compound; space group; functional; electron Frohlich coupling
Ac2YSbO7; Imma; ML-r2SCAN; 2.13
Ni4Sb2O9; P-3c1; ML-r2SCAN; 0.95
KCa12Si4O18(SO4)2F; R-3m; ML-r2SCAN; 3.08
ScZr3F15; R-3c; ML-r2SCAN; 11.8
CsRbMg5B4N8; P-3m1; ML-r2SCAN; 1.96
Mg2VO3(PO4); Cm; ML-r2SCAN; 8.7
PH21C5N2O10; Cm; ML-r2SCAN+rVV10 and r2SCAN; 6.0
Zn2SeS; P3m1; ML-r2SCAN; 0.46